Machine-learning estimates, not calculations

Calculations on the Re-Ca pair (Re_Mo–Ca_Mo) in 2H-molybdenum(IV) sulfide with estimated HSE06 hybrid DFT yield a binding energy E_b (Fermi energy at mid-gap, energy released on pairing) of 0.98 eV.